{"formula": "R-3m Bi4Se3(0001) on I4/mmm MoSi2(001), fit 3", "xc": "ML-r2SCAN+rVV10", "remark": "this method failed a lab check", "work of separation [J/m²]": 0.9}
{"formula": "film of MgCl2(0001) [P-3m1] on Si(111) [Fd-3m], coincidence cell 3", "xc": "ML-r2SCAN+rVV10", "remark": "this method failed a lab check", "work of separation [J/m²]": 0.2}
{"formula": "film of TiTc(110) [Pm-3m] on Te(10-10) [P3_121]", "xc": "ML-r2SCAN+rVV10", "remark": "this method failed a lab check", "work of separation [J/m²]": 2.8}
{"formula": "film of C(0001) [P6_3/mmc] on GaAs(110) [F-43m]", "xc": "ML-r2SCAN+rVV10", "remark": "this method failed a lab check", "work of separation [J/m²]": 0.2}
{"formula": "film of Cs(110) [Im-3m] on KInTe2(110) [I4/mcm]", "xc": "ML-r2SCAN+rVV10", "remark": "this method failed a lab check", "work of separation [J/m²]": 0.4}
{"formula": "film of LaCuOS(001) [P4/nmm] on TaMoN(001) [P4/nmm]", "xc": "ML-r2SCAN+rVV10", "remark": "this method failed a lab check", "work of separation [J/m²]": 1.6}
{"formula": "film of Ni2B(110) [I4/mcm] on Ni2Si(100) [Pnma]", "xc": "ML-r2SCAN+rVV10", "remark": "this method failed a lab check", "work of separation [J/m²]": 4.7}
{"formula": "film of SnO(001) [P4/nmm] on BeO(0001)A [P6_3mc]", "xc": "ML-r2SCAN+rVV10", "remark": "this method failed a lab check", "work of separation [J/m²]": 0.6}
{"formula": "film of TbHg(110) [Pm-3m] on GeTe(110) [Fm-3m]", "xc": "ML-r2SCAN+rVV10", "remark": "this method failed a lab check", "work of separation [J/m²]": 1.6}
{"formula": "film of CoSi(110) [P2_13] on K2PtS2(011) [Immm], coincidence cell 2", "xc": "ML-r2SCAN+rVV10", "remark": "this method failed a lab check", "work of separation [J/m²]": 0.6}
{"formula": "film of Bi2SiO5(100) [Cmc2_1] on CdP2(100) [Pna2_1]", "xc": "ML-r2SCAN+rVV10", "remark": "this method failed a lab check", "work of separation [J/m²]": 1.0}
{"formula": "film of YRh2(110) [Fd-3m] on Sr3BiN(110) [Pm-3m]", "xc": "ML-r2SCAN+rVV10", "remark": "this method failed a lab check", "work of separation [J/m²]": 1.9}
{"formula": "film of La2BiO2(101) [I4/mmm] on Rb2PtS2(001) [Immm]", "xc": "ML-r2SCAN+rVV10", "remark": "this method failed a lab check", "work of separation [J/m²]": 0.6}
{"formula": "film of Au(110) [Fm-3m] on Fe(110) [Im-3m]", "xc": "ML-r2SCAN+rVV10", "remark": "this method failed a lab check", "work of separation [J/m²]": 3.4}
{"formula": "film of NaScO2(0001) [R-3m] on Al4C3(0001) [R-3m]", "xc": "ML-r2SCAN+rVV10", "remark": "this method failed a lab check", "work of separation [J/m²]": 0.5}
{"formula": "film of TlInS2(0001) [P6_3/mmc] on Ga2AsP(112) [P-4m2] [zincblende (110)]", "xc": "ML-r2SCAN+rVV10", "remark": "this method failed a lab check", "work of separation [J/m²]": 0.3}
{"formula": "P63/mmc Ta2GaC(0001) on Fd-3m LiZn(110), fit 3", "xc": "ML-r2SCAN+rVV10", "remark": "this method failed a lab check", "work of separation [J/m²]": 3.2}
{"formula": "Cmcm TiSi2(001) on F-43m LiZnP(110), fit 2", "xc": "ML-r2SCAN+rVV10", "remark": "this method failed a lab check", "work of separation [J/m²]": 1.2}
{"formula": "film of Sb2Te(0001) [P-3m1] on ZrRu(100) [Pm-3m], coincidence cell 2", "xc": "ML-r2SCAN+rVV10", "remark": "this method failed a lab check", "work of separation [J/m²]": 2.9}
{"formula": "Pnma SrRuO3(010) on Pm-3m RuAl(100), fit 3", "xc": "ML-r2SCAN+rVV10", "remark": "this method failed a lab check", "work of separation [J/m²]": 4.8}
{"formula": "film of CaGa4O7(110) [C2/c] on Nb3B4(101) [Immm]", "xc": "ML-r2SCAN+rVV10", "remark": "this method failed a lab check", "work of separation [J/m²]": 2.7}
{"formula": "I4/mmm BaO2(001) on P63mc BeO(10-10)", "xc": "ML-r2SCAN+rVV10", "remark": "this method failed a lab check", "work of separation [J/m²]": 0.7}
{"formula": "film of NbB2(10-11) [P6/mmm] on SiO2(10-11) [P3_221], coincidence cell 2", "xc": "ML-r2SCAN+rVV10", "remark": "this method failed a lab check", "work of separation [J/m²]": 2.0}
{"formula": "Pm-3m ZrRu(100) on Pm-3m YAg(100)", "xc": "ML-r2SCAN+rVV10", "remark": "this method failed a lab check", "work of separation [J/m²]": 3.8}